Estimated by a model fitted to DFT

anatase TiO2 in I41/amd, C(O)–Cu(i) complex | ML-DFT-HSE06 | Eb (neutral pair from neutral constituents, energy cost of separating the pair) 1.27 eV
4H-SiC, H(C)–Sc(Si) complex | ML-DFT-HSE06 | Eb (EF at the CBM, energy cost of separating the pair) 0.53 eV
baddeleyite (ZrO2), Ga(Zr)–W(Zr) complex | ML-predicted DFT-HSE06 | Eb (Ga(Zr)^{-} + W(Zr)^{2+} → (Ga(Zr)–W(Zr))^{+}, energy cost of separating the pair) 0.74 eV
ordered Hf0.5Zr0.5O2 in Pc, Ca(Hf)–N(O) complex, ordered alloy | estimated DFT-HSE06 | Eb (Ca(Hf)^{2-} + N(O)^{3+} → (Ca(Hf)–N(O))^{+}, energy cost of separating the pair) 1.57 eV
zinc blende Si0.5Ge0.5, pair made of a Sb-on-Si substitution and a vanadium-on-Si substitution, ordered alloy | ML-estimated DFT-HSE06 | Eb (neutral pair from neutral constituents, energy cost of separating the pair) 0.83 eV
monoclinic HfO2, Mo(Hf)–Cu(i) complex | ML-DFT-HSE06 | Eb (Fermi level at the host's own trapped hole's level, energy cost of separating the pair) -1.25 eV
zinc blende GaP, Be(Ga)–Te(P) complex | ML-predicted DFT-HSE06 | Eb (EF at midgap, energy cost of separating the pair) 0.7 eV
α-Al2O3, Cd(Al)–Y(Al) complex | ML-DFT-HSE06 | Eb (Cd(Al)^{-} + Y(Al)^{0} → (Cd(Al)–Y(Al))^{-}, energy cost of separating the pair) 0.07 eV
β-Ga2O3, Zr(Ga)–C(i) complex | ML-predicted DFT-HSE06 | Eb (EF at midgap, energy cost of separating the pair) -0.67 eV
h-BN in P63/mmc, O on N's site next to Ti on B's site | ML-estimated DFT-HSE06 | Eb (EF at midgap, energy cost of separating the pair) 1.21 eV
c-Si, P(Si)–Na(i) complex | surrogate DFT-HSE06 | Eb (neutral pair from neutral constituents, energy cost of separating the pair) 0.07 eV
α-GaN, In(Ga)–Vac(Ga) complex | ML-predicted DFT-HSE06 | Eb (EF at the VBM, energy cost of separating the pair) 0.08 eV
C-type Y2O3, Ge(Y)–Sn(Y) complex | ML-predicted DFT-HSE06 | Eb (Ge(Y)^{3-} + Sn(Y)^{-} → (Ge(Y)–Sn(Y))^{4-}, energy cost of separating the pair) -0.12 eV
InGaZnO4 in P2/m, Ag(Ga)–Hf(In) complex, ordered alloy | surrogate DFT-HSE06 | Eb (neutral pair from neutral constituents, energy cost of separating the pair) 2.59 eV
rutile SnO2 in P42/mnm, Ca on Sn's site next to interstitial Cl | ML-DFT-HSE06 | Eb (Ca(Sn)^{0} + Cl(i)^{+} → (Ca(Sn)–Cl(i))^{+}, energy cost of separating the pair) 1.47 eV
C in Fd-3m, Mg(C)–Cr(i) complex | ML-DFT-HSE06 | Eb (neutral pair from neutral constituents, energy cost of separating the pair) 7.06 eV